Estimates, from a fitted model

Columns: ML-estimated stiffness coefficient C11 [gigapascals]; ML-estimated total thermal conductivity [W m⁻¹ K⁻¹]
SiZr3 is 198 6.6
Nb5.89Rh7.11 is 352 14.7
SrH2O2 is 87 8.1
F is 6.3 2.33
BaCsF3 is 66 1.55
Y2Re3Si4 is 288 5.8
Ca0.3Sr0.7 is 20.4 41.9
SbSe3Tl3 is 30.5 0.318
Ni2Zn is 221 49.8
holmium(III) telluride (Ho2Te3) is 78 1.36
K2SF6 is 28.0 1.08
Er0.7La0.3I3 is 33.8 0.55
CrCoZn is 245 21.4
YAlCu2 is 139 27.7
Mg0.8S0.2 is 73 35.5
Cu0.98Au0.02 is 171 335
Hf0.78Y0.22O1.909 is 348 2.22
KTa0.92Nb0.08O3 is 394 8.9
Au2Zr is 188 10.0
Sr0.8Ca0.2BrF is 89 1.16
Ag2In4Se3Te4 is 52 0.79
Ga2Hf3NNi is 295 7.5
CoCuPt is 281 60
InP3Zn3 is 126 3.24